Output of a DFT surrogate for real and hypothetical materials (not simulated directly):

We ran ML-r2SCAN on HfInPt$_{6}$ (#123) and found that its λ$_{dip}$ (reflectance) is 559 nm.
When Ge$_{2}$Mg$_{5}$P$_{10}$Si$_{3}$ (#15) is calculated with ML-r²SCAN shifted to the HSE06 gap, the optical birefringence at 589 nm is 0.101.
We ran ML-r²SCAN+U and HSE06 on CdCoGeO4 (P4122) and found that its sum of IR intensities is 4357 km/mol.
We ran ML-r2SCAN on AgMnPt$_{7}$W$_{2}$ (#47) and found that its magnitude of the spin polarization at the Fermi level is 0.0 %.
When α-tetraphosphorus trisulfide diiodide is calculated with ML-r²SCAN + SOC, the spin-orbit-induced spin splitting in the conduction band is 0.0 meV.
We ran ML-r²SCAN+rVV10 on AgCr2F12 (P-1) and found that its bandgap calculated with spin–orbit coupling (SOC) is 0.30 eV.
When Gd$_{2}$LuO$_{10}$Si$_{2}$Y (#9) is calculated with ML-r²SCAN + SOC, the valence-band spin splitting is 1.34 meV.
We ran ML-r2SCAN on Ru$_{8}$Si$_{7}$Ti (#221) and found that its density is 8.75 g/cm^3.
When AlAs$_{2}$NaO$_{7}$ (#58) is calculated with ML-r2SCAN, the band gap pressure coefficient is 47 meV/GPa.
We ran ML-r²SCAN+rVV10 and r²SCAN on As$_{4}$Ge$_{2}$Sr$_{3}$Zn (#15) and found that its electron-polaron binding energy E$_{b}$ is 14 meV.
We ran ML-r²SCAN+rVV10 and r²SCAN on AlIn$_{7}$P$_{8}$ (#12) and found that its elastic stiffness constant C$_{44}$ is 34.4 GPa.